These calculated values have been blurred a little, so none is exact

approximate HSE06 predicts that a vacancy on the Si sublattice paired with P substituting for Si at nearest-neighbour distance in zircon (ZrSiO4) (remark: P_Si–v_Si can rearrange into a lower defect; v_Si(0) can rearrange into a lower defect; the host may rearrange around v_Si(0); v_Si can rearrange into a lower defect) has a binding energy (positive if they attract) (between neutral defects) of 3.56 eV.

approximate HSE06 gives a single Bi atom replacing Si next to N on the Si sublattice in c-Si a defect-pair binding energy for Bi_Si(+1) + N_Si(-1) → Bi_Si–N_Si(0) of 1.8 eV.

approximate HSE06 gives the first-neighbour pair formed by F substituting for O and substitutional Ca on the Zr site in monoclinic ZrO2 (remark: the host may rearrange around Ca_Zr(0)) a binding energy (positive if they attract) (between neutral defects) of 3.76 eV.

approximate HSE06 predicts that the nearest-neighbour pair of Si occupying one Ga site and substitutional Zn on the Ga site in zinc-blende GaAs (F-43m) has a reaction energy gain for Si_Ga(+1) + Zn_Ga(-1) → Si_Ga–Zn_Ga(0) of -0.08 eV.

approximate HSE06 predicts that a complex of Be at an Al site and a Sc_Al substitution in wurtzite AlN has a neutral binding energy of 0.26 eV.

approximate HSE06 gives O replacing a C atom beside N on the C site in diamond a pair binding energy (N_C(0) + O_C(-1) → N_C–O_C(-1)) of 4.09 eV.

approximate HSE06 gives B on Ga's site next to Cd on Ga's site in hexagonal GaN a binding energy of the neutral pair of -0.33 eV.

approximate HSE06 predicts that a nearest-neighbor pair of interstitial H and substitutional S on the O sublattice in beta-Ga2O3 (C2/m) has an energy lowering upon pairing, S_O(+2) + H_i(+1) → S_O–H_i(+3) of -0.44 eV.

approximate HSE06 gives Ge replacing a Si atom next to Ti on the Si site in β-Si3N4 (P63/m) a binding energy at E_F = mid-gap of -0.38 eV.

approximate HSE06 gives the Zr_Hf-V_O complex in monoclinic HfO2 (P21/c) a binding energy (positive if they attract) (between neutral defects) of -0.39 eV.

approximate HSE06 predicts that O on S's site next to O on S's site in 2H-WS2 has a binding energy when E_F lies at the conduction band's bottom of 0.24 eV.

approximate HSE06 predicts that the nearest-neighbour pair of F at a site normally held by O and substitutional Hf on the Al site in α-Al2O3 (remark: some electrons of F_O–Hf_Al(-4) may be the host's own; some electrons of Hf_Al(-2) may be the host's own) has a pair binding energy for a Fermi level at the conduction band's bottom of 2.97 eV.

approximate HSE06 predicts that the Ga_Zn-N_O complex in crystalline InGaZnO4, with Ga and Zn ordered in rows (remark: Ga_Zn–N_O(+4) may not be converged; N_O(+5) may not be converged) has a binding energy when E_F lies at the valence band's top of -3.2 eV.

approximate HSE06 gives N on O's site next to a vacancy of O in wurtzite ZnO a binding energy evaluated at the conduction band's bottom of 0.04 eV.

approximate HSE06 gives the nearest-neighbour pair of one Ga atom in place of a host Cd atom and the P-on-Te substitution in zinc-blende CdTe (F-43m) a binding energy evaluated at the conduction band's bottom of 0.35 eV.

approximate HSE06 predicts that Ga on Ti's site next to Mg on Ti's site in rutile TiO2 (remark: sensitive to the host's soft mode; Ga_Ti–Mg_Ti(0) may not be converged) has a binding energy (positive if they attract) (Ga_Ti(0) + Mg_Ti(0) → Ga_Ti–Mg_Ti(0)) of 0.23 eV.

approximate HSE06 predicts that the V_O-V_Sr complex in antiferrodistortive SrTiO3 (remark: sensitive to the host's soft mode; the perfect host can distort, which the reference lacks) has a binding energy (positive if they attract) (v_O(+2) + v_Sr(-2) → v_O–v_Sr(0)) of -0.18 eV.

approximate HSE06 predicts that the nearest-neighbour pair of As on the Ge sublattice and a single Al atom replacing Ge in diamond-cubic Ge (Fd-3m) has a E_B (neutral) of 1.71 eV.

approximate HSE06 predicts that B at a Si site next to C substituting for O in low quartz (SiO2) has a binding energy for B_Si(0) + C_O(0) → B_Si–C_O(0) of 3.99 eV.

approximate HSE06 gives the B_Si-O_i complex in 4H-SiC (remark: B_Si–O_i can rearrange into a lower defect) a fixed-charge binding energy for B_Si(-1) + O_i(0) → B_Si–O_i(-1) of 0.79 eV.

approximate HSE06 predicts that the first-neighbour pair formed by a vacant O site and C substituting for N in orthorhombic Si2N2O has a binding energy (positive if they attract) (between neutral defects) of 0.2 eV.

approximate HSE06 gives N substituting for O next to a W_Hf substitution in HfZrO4 (Pc) (an ordered alloy) (remark: some electrons of N_O–W_Hf(-5) may be the host's own; N_O–W_Hf(-5) may not be converged; some electrons of W_Hf(-6) may be the host's own; W_Hf(-6) may not be converged; the host may rearrange around W_Hf(-6); a level of N_O–W_Hf may be missing) a Fermi-level-dependent binding energy at the conduction band's bottom of -0.39 eV.

approximate HSE06 predicts that Mg occupying one B site as a nearest neighbour of the Al_B substitutional defect in hexagonal BN (remark: Al_B–Mg_B(0) has rearranged away from the named sites) has a binding energy (positive if they attract) (Al_B(0) + Mg_B(0) → Al_B–Mg_B(0)) of 0.88 eV.

approximate HSE06 gives a complex of a B_Ge substitution and Ga substituting for Si in zinc-blende SiGe (F-43m) (an ordered alloy) a binding energy (positive if they attract) (B_Ge(-1) + Ga_Si(-1) → B_Ge–Ga_Si(-2)) of -0.33 eV.